Estimates, from a fitted model

Columns: ML-estimated bulk modulus B [GPa]; ML-estimated Debye temperature [K]; ML-estimated thermal conductivity κ [W m⁻¹ K⁻¹]; ML-estimated formation enthalpy [eV/atom]; ML-estimated thermal expansion coefficient [10⁻⁶ K⁻¹]
Ta0.97W0.03Br2 | 23.0, 150, 2.07, -0.92, 21.0
Cd3B | 75, 220, 36.5, 0.06, 19.7
MgP2 | 51, 410, 7.2, -0.53, 4.2
B4In2O9 | 139, 580, 9.7, -2.45, 8.0
Bi4Co2Mg | 67, 170, 4.21, -0.04, 15.7
FeW2 | 304, 370, 16.1, 0.08, 7.6
RbAsNiO4 | 57, 340, 2.83, -1.69, 16.7
As0.6Sb0.4 | 46.0, 240, 8.0, -0.04, 12.6
AgAl5Se8 | 43.2, 250, 1.46, -0.98, 8.7
OBi2 | 70, 150, 8.4, -0.56, 16.4
Yb2Ca3 | 18.3, 160, 17.5, -0.09, 23.2
NiF | 104, 390, 32.3, -1.41, 15.1
Fe4Ru | 173, 440, 36.8, 0.03, 10.1
GdB0.396Pd3Si0.044 | 146, 250, 15.9, -0.80, 12.2
BiScMgO4 | 104, 410, 2.64, -2.67, 8.6
Rb3SbS3 | 15.7, 160, 0.74, -1.12, 29.0